These notes report only estimates from a machine-learned model of what the named methods would give, not calculations or measurements. Some random noise has been added.

Property: complex binding energy (neutral defects, energy cost of separating the pair); system: N_O–Sn_Al in corundum (Al2O3); surrogate hybrid DFT (HSE06) value: 5.7 eV.
The value we adopt for the surrogate hybrid DFT (HSE06) binding energy (positive if they attract) (between neutral defects) of chlorine incorporated on the fluorine sublattice complexed with scandium incorporated on the calcium sublattice (ClF–ScCa) in Ca1 F2 (Fm3̄m) is 0.21 eV.
Based on surrogate hybrid DFT (HSE06), the E_bind (positive means attraction) for neutral pair from neutral constituents for the W_Ga–Ag_Ga center in alpha-gallium nitride is estimated at about 1.5 eV.
In this work, the complex binding energy (energy cost of separating the pair) for neutral defects for Nb on B's site next to Se on N's site in h-BN (P63/mmc) at the surrogate hybrid DFT (HSE06) level is 2.0 eV.
Using surrogate hybrid DFT (HSE06), we find that the E_bind (neutral pair from neutral constituents, isolated defects minus complex) for the (Cd_Ga + Zr_Ga) complex in GaP is 2.1 eV.
Density functional theory with surrogate hybrid DFT (HSE06) puts the binding energy (positive if they attract) (between neutral defects) for the Ta–Pt complex (Ta<sub>Ce</sub>–Pt<sub>i</sub>) in ceria (CeO<sub>2</sub>) (Fm-3m, #225) at 1.7 eV.
As for the Au-Sr pair (Au_{In}–Sr_{In}) in zinc-blende InP, the binding energy (positive if they attract) (between neutral defects) with surrogate hybrid DFT (HSE06) comes out at about 0.7 eV.
